YTa3Ir4Os4Pt4 (P2/m, monoclinic) by ML-LDA → bulk elastic modulus 313 GPa
ZnRe (Pmma, orthorhombic) by ML-r2SCAN → bulk elastic modulus 217 GPa
Y6Sc11Co12Cu24 (Pm-3m, cubic) by ML-r2SCAN → bulk elastic modulus 107 GPa
SrMgPt2Ga (I-4m2, tetragonal) by ML-r2SCAN → bulk elastic modulus 90 GPa
K4MgIn3 (Pna21) by ML-r2SCAN+rVV10 → bulk elastic modulus 13.3 GPa
Ag2WO4 (P-3) by ML-r2SCAN → bulk elastic modulus 63 GPa
BaThZr5O6 (P-43m) by ML-r2SCAN → bulk elastic modulus 160 GPa
Ti4SnC2S (Cm, monoclinic) by ML-r2SCAN → bulk elastic modulus 153 GPa
Pt3AgH4 (Fm-3m) by ML-r2SCAN → bulk elastic modulus 167 GPa
Li6Cu2IrRu3O8 (C2/c, monoclinic) by ML-r2SCAN+U → bulk elastic modulus 140 GPa
CuAlCr4Se8 (Imm2, orthorhombic) by ML-r2SCAN → bulk elastic modulus 78 GPa
Ca8Mg3NbN9 (Cmc21) by ML-r2SCAN → bulk elastic modulus 90 GPa
RbHfTe2 (P63/mmc) by ML-r2SCAN → bulk elastic modulus 39.2 GPa
Ca8RhSb2 (C2/m) by ML-r2SCAN → bulk elastic modulus 30.7 GPa
In3Al3SiS8 (C2, monoclinic) by ML-r2SCAN+rVV10 → bulk elastic modulus 26.4 GPa
Li3Mg3TiSbO9 (P-1) by ML-r2SCAN → bulk elastic modulus 121 GPa
RaGe2IrRu (C2) by ML-r2SCAN → bulk elastic modulus 73 GPa
Ba2InBiO (P21/m, monoclinic) by ML-r2SCAN+rVV10 → bulk elastic modulus 33.3 GPa
Ni15O16 (R-3m, rhombohedral) by ML-r2SCAN → bulk elastic modulus 198 GPa
MgZnSe2 (Pnma, orthorhombic) by ML-r2SCAN+rVV10 → bulk elastic modulus 50.5 GPa
Zr3MoN5 (Cmc21, orthorhombic) by ML-r2SCAN → bulk elastic modulus 238 GPa
CaYBiTe4 (Aem2, orthorhombic) by ML-r2SCAN+rVV10 → bulk elastic modulus 34.9 GPa
Pd8AgZn2 (C2/m, monoclinic) by ML-r2SCAN → bulk elastic modulus 165 GPa
Ag17Sb3Pt3Au4 (F-43m, cubic) by ML-r2SCAN → bulk elastic modulus 112 GPa